These calculated values have been blurred a little, so none is exact

At the approximate r2SCAN level, the -5 state of vacancy-mediated Y_Hf (V_Hf partner) in HfO2 (monoclinic) (remark: The guest and the vacancy have formal charges of one sign, so they may repel, and be kept together only by the definition) shows a rate-limiting migration barrier (along [0 0 1]) of 2.57 eV.